{"compound": "K7Sc2Cu7Si7Hg7Te31", "space_group": "P1", "method": "ML-r2SCAN meta-GGA", "remark": "without LO-TO splitting", "highest-frequency Γ mode without LO–TO splitting [cm⁻¹]": 428}